Properties predicted by machine learning.

Compound, Symmetry, Functional, Result
AlAgI₄, I-4, ML-r²SCAN shifted to the HSE06 gap with spin–orbit coupling, refractive index at long wavelengths 2.02
Ni₉Al₄Zr₃Y₃, Pnma, ML-DFT-r2SCAN, cohesive energy with spin-orbit coupling 5.01 eV/atom